Surrogate-model predictions

α-Al2O3 (space group R-3c), Sn on Al's site next to a vacancy of O by estimated HSE06 → binding energy (positive if they attract) (Sn_Al(-1) + v_O(0) → Sn_Al–v_O(-1)) 1.88 eV
HfSiO4 (space group I41/amd), W on Hf's site next to interstitial H by estimated HSE06 → binding energy (positive if they attract) (W_Hf(+2) + H_i(+1) → W_Hf–H_i(+3)) -0.65 eV